Surrogate-model predictions for materials that may not exist (not first-principles results):

RbSmGeSe4 (space group P212121), As on Ge's site | ML-HSE (remark: further charges may be stable; 4f levels left out) | transition level above valence band (0/-1) 1.6 eV
Cu4 La4 Sn1 (space group R3m) | ML-r2SCAN+rVV10 | predicted band gap 0.0 eV
amorphous Al29Nb29Sc23La19 oxide | ML-r2SCAN+rVV10 (remark: a learned potential made the glass) | formation energy -3.4 eV/atom
HfSi (210)/NiAl (110) interface | ML-r2SCAN+rVV10 (remark: this method failed a lab check) | work of separation 2.8 J/m²
InNbO₄ (110) on TiNiSn (110) | ML-r2SCAN+rVV10 with HSE06 band edges | valence offset (film less substrate) -3.4 eV
Tm2Al9CdCo2Ag12 (space group Cmmm) | ML-r²SCAN (remark: 4f levels left out) | predicted band gap 0.0 eV
As1 Ge1 La1 Ni2 (space group P4/nmm), (1 0 3)-oriented surface | ML-r²SCAN | adsorption energy of CO by r2SCAN -1.8 eV
Mn1 Ti4 Zr1 (space group R3̄m), (022̄1)-oriented surface | ML-r2SCAN+rVV10 | work function 3.6 eV
Ga4As3P (space group P-43m), Mn on Ga's site, in the growth that favours it most | ML-r2SCAN with HSE06 band edges (remark: further charges may be stable) | formation energy with Fermi level in mid gap 0.4 eV
Bi2 C1 Sc6 (space group P4/mmm), (1 0 0)-oriented surface | ML-r²SCAN | surface energy 1.0 J/m2
RbAlO₂ (rubidium aluminate) (space group R3̄m) | ML-HSE | electronic permittivity 3.1
Ir3 Sc4 (space group R3̄) | ML-r²SCAN | plasma frequency 2.7 eV